1. Ag2AlBSe4 in I-4, no. 82, hydrogen interstitial: an ML model of the study of a defect (r2SCAN, against HSE06's band edges) (remark: further charges may be stable) defect's formation energy in mid-gap, under the growth that favours it 1.61 eV
2. TiSnPbSe6 in P2, no. 3: ML-r2SCANh static dielectric constant 28.5
3. monolayer WS2 on TiN(100): ML-r2SCAN+rVV10 unrelaxed work of separation 0.66 J/m²
4. CaNi7O14 in P-3, no. 147: ML-r2SCAN+U estimated band gap 0.96 eV
5. crystalline W3Ti on top of amorphous Al2O3: ML-r²SCAN (remark: a learned potential made the glass; this method failed a lab check) effective work function 4.20 eV
6. amorphous Hf48Al32Sc11B9 oxide: ML-r2SCAN+rVV10 (remark: a learned potential made the glass) density 6.69 g/cm³
7. Al2Ni15Ag7Ru7O46 in R3, no. 146: ML-r2SCAN+U estimated band gap 0.00 eV
8. Zr2W3N4 in P-3m1, no. 164, W_Zr + Zr_W antisite pair, charge: 0: ML-r²SCAN energy to exchange two nearby atoms 1.83 eV
9. Ta5VW4 in P4/mmm: ML-r²SCAN estimated band gap 0.00 eV
10. lutetium niobate in C2/c, no. 15, cobalt interstitial: an ML model of the study of a defect (r2SCAN, against HSE06's band edges) (remark: further charges may be stable) defect's formation energy in mid-gap, under the growth that favours it 1.32 eV
11. Li3LaO3 in R-3c, no. 167, lanthanum vacancy: ML-HSE06 (remark: further charges may be stable) transition level above valence band (0/-1) 0.93 eV
12. crystalline Zr3WC4 on top of amorphous ZrO2, with 7 interfacial O atoms per nm²: ML-r²SCAN (remark: a learned potential made the glass; this method failed a lab check) effective work function 3.78 eV
13. La3AgSnSe7 in P4_2/mcm, no. 132: ML-r2SCAN+rVV10 mean lattice thermal conductivity with one isotope of each element at 300 K by the Boltzmann equation in r2SCAN 1.15 W/(m K)
14. SrEr6C6Se3 in I-4m2, no. 119: ML-r2SCAN+rVV10 (remark: 4f levels left out) estimated band gap 0.00 eV
15. Cu16GeB16Se31 in P2, no. 3: ML-r²SCAN formation energy -0.17 eV per atom
16. cubic Lu2Ti2O7(100) contacted by cubic Al(111): ML-r2SCAN+rVV10 with HSE06 band edges (remark: this method failed a lab check) electron barrier 0.50 eV
17. Si2N2O(010)–Ni(111) interface: ML-r2SCAN+rVV10 with HSE06 band edges electron barrier 4.25 eV
18. amorphous La63Hf37 oxynitride with 58% N: ML-r²SCAN (remark: a learned potential made the glass) static dielectric constant 26.4
19. Ti2B in Fm-3m, no. 225: ML-r²SCAN bulk modulus 150 GPa
20. Ho2Mo2Ti3 in C2/m, (40-1) surface: ML-r²SCAN surface energy 1.61 J/m²
21. 6H-perovskite Ba3MgRu2O9(11-20) slab: ML-r²SCAN surface energy 1.12 J/m²
22. amorphous Si80La13Ti7 oxide: an ML model of a learned potential density 2.73 g/cm³
23. orthorhombic SiS2(010) contacted by orthorhombic ScSi(111): ML-r2SCAN+rVV10 with HSE06 band edges (remark: this method failed a lab check) electron barrier 0.79 eV
24. ML arsenene/HfTe2 interface: ML-r2SCAN+rVV10 with HSE06 band edges (remark: this method failed a lab check) electron barrier 1.27 eV
25. MnInAlTe4 in I-4, no. 82: ML-r2SCAN+rVV10 mean electron effective mass 0.74 electron masses
26. Hg2CdTe3 in Cc, no. 9, nickel interstitial: an ML model of the study of a defect (r2SCAN+rVV10, against HSE06's band edges) (remark: further charges may be stable) defect's formation energy in mid-gap, under the growth that favours it 1.26 eV
27. K15Ba4Ca2C2N in R-3m: ML-r²SCAN plasma energy in r2SCAN 2.28 eV
28. crystalline Ti3HfN4 on top of amorphous ZrO2: ML-r²SCAN (remark: a learned potential made the glass; this method failed a lab check) effective work function 3.60 eV
29. Cs3CuBr5 in I4/mcm, no. 140: ML-r2SCAN+U+rVV10 and HSE06 static dielectric constant 6.49
30. RbCoIrS3 in P2_1/m, no. 11, sulfur vacancy: ML-DD-RSH-CAM (remark: further charges may be stable) transition level above valence band (0/-1) 1.87 eV
31. Al3MnH8 in I-42m: ML-HSE06 estimated band gap 1.65 eV
32. NpTcV2O9Cl(001) slab in P4/n, no. 85: ML-r2SCAN+U+rVV10 ionization potential 7.28 eV